Predictions of a model fitted to DFT for possibly hypothetical materials

monoclinic Be8 Co2 Sc1 Si1 (C2/m); ML-r²SCAN; reflectivity at 650 nm: 52.9 %
hexagonal Ni3 Rh2 Zn1 (P63/mmc); ML-r²SCAN; reflectivity at 650 nm: 69.3 %